Estimates for ideal, clean interfaces

cubic PdCu3(111)/hexagonal C(0001) / surrogate r²SCAN+rVV10 / work of separation 0.49 J/m²